{"compound": "junction between β-(AlxGa1−x)2O3 (x = 0.625) and β-(AlxGa1−x)2O3 (x = 0.75) grown on β-Al1.5Ga0.5O3(010)", "method": "an ML model of a dielectric-dependent hybrid + spin-orbit coupling", "remark": "this method failed a lab check", "valence band step from the second layer to the first layer [eV]": 0.08}
{"compound": "Hf2B2C", "space_group": "R-3m", "system": "(0001) surface", "method": "ML-r²SCAN", "vacuum work function [eV]": 4.90}
{"compound": "V3Ta on amorphous HfO2", "method": "ML-r²SCAN", "remark": "a learned potential made the glass", "work of adhesion Wad for rigid separation [J m-2]": 3.60}
{"compound": "junction between AlAs1−xSbx (x = 0.6875) and GaAs grown on GaAs(001)", "method": "ML-HSE06 + spin-orbit coupling", "remark": "this method failed a lab check", "valence band step from the second layer to the first layer [eV]": 0.46}
{"compound": "LaPd3/AlGaSb2 (001)", "method": "ML-r2SCAN with HSE06 band edges", "remark": "this method failed a lab check", "n-type Schottky barrier height [eV]": 0.35}
{"compound": "tetragonal AgPbRhF6", "space_group": "#102", "method": "ML-HSE06", "estimated Eg [eV]": 3.61}
{"compound": "amorphous Ge–As–Sb–Se (19 at.% Ge, 20 at.% As, 11 at.% Sb and 50 at.% Se)", "method": "ML-r2SCAN+rVV10", "remark": "a learned potential made the glass", "per-atom formation energy [eV per atom]": -0.11}
{"compound": "amorphous Ga–O (21 at.% Ga and 79 at.% O)", "method": "ML-r2SCAN+D3", "remark": "a learned potential made the glass", "ΔE_form [eV per atom]": -2.10}